According to ML-r2SCAN with HSE06 band edges, a film of ErBi on Si(001) (remark: this method failed a lab check; 4f levels left out) has an electron barrier of 0.27 eV.
At the ML-r2SCAN with HSE06 band edges level, Pt3Sn on diamond(110) (remark: this method failed a lab check) shows an electron barrier of 4.08 eV.
At the ML-r2SCAN with HSE06 band edges level, Ta3Sn on Si(111) (remark: this method failed a lab check) shows an electron barrier of 0.37 eV.
According to ML-r2SCAN with HSE06 band edges, a film of Na on GaN(0001) (remark: this method failed a lab check) has an electron barrier of 0.36 eV.